Surrogate-model predictions

- ferroelectric orthorhombic HfO2, (Ta_{Hf}–Ca_{Hf}) defect complex: surrogate HSE06 complex binding energy (positive means attraction) for Ca_{Hf} (q = 0) + Ta_{Hf} (q = +1) -> (Ca_{Hf}-Ta_{Hf}) (q = +1) 0.29 eV
- 3C-SiC in F-43m, Al on Si's site next to Al on Si's site: ML-HSE06 complex binding energy (positive means attraction) for Al_{Si} (q = -1) + Al_{Si} (q = -1) -> (Al_{Si}-Al_{Si}) (q = -2) -0.52 eV